Surrogate-model predictions for real and hypothetical materials (not first-principles results)

| Crystal | Symmetry | Theory | net spin moment [μ_B/atom] |
|---|---|---|---|
| LiLaO$_{2}$ | Pnma, #62 | ML-r²SCANh | 0.00 |
| Eu$_{2}$Se$_{2}$S | P$\bar{3}$m1, #164 | ML-r²SCAN | 2.04 |